Predictions of a model fitted to DFT for possibly hypothetical materials (not first-principles results)

At the ML-HSE06+SOC level, the Al0.375Ga0.625As/Ge heterojunction, strained to GaAs (110) (remark: this method failed a lab check) shows a conduction-band offset (second layer minus the first layer) of -0.3 eV. At the ML-r2SCAN level, Be2FeN3Sr (P61) shows a predicted E_gap of 0.8 eV. At the ML model of the study of a defect (r2SCAN, against HSE06's band edges) level, hydrogen in an interstitial position in calcium gallate (Pnma) (remark: further charges may be stable) shows an E_f(defect) at E_F = (E_V + E_C)/2 for the most favorable chemical potentials of 0.8 eV. According to ML-r2SCAN, quasi-harmonic to first order, RhIrB2 (P-6m2) has a r2SCAN-calculated average linear thermal expansivity at T = 300 K of 8 ×10⁻⁶ K⁻¹.